Values estimated by a neural network for materials that may not exist.

formula, symmetry, functional, elastic constant (C11) [GPa]
VAlPt, No. 63, ML-r2SCAN, 251
Rh2ZrSi, Cmcm, ML-r2SCAN, 280